Estimates for ideal, clean interfaces

- P4/nmm HfSiS(001) on Fm-3m Rh(110): ML-predicted r²SCAN+rVV10 work of separation (WoS) 2.1 J/m²
- InSbS3(001)/ZnPdF6(01-12) junction: ML-predicted r²SCAN+rVV10 work of separation (WoS) 0.3 J/m²